Surrogate-model predictions

crystal; functional; remark; result
Mo(110) on N-ended TaN(0001) (tungsten carbide structure); ML-r2SCAN+rVV10; this method has passed no lab check, and failed one on pairs that react; ideal work of separation (W_sep) 5.69 J m-2
LaPt2(111) grown on Ti2GaN(0001); ML-r2SCAN+rVV10; -; separation work 3.43 J m-2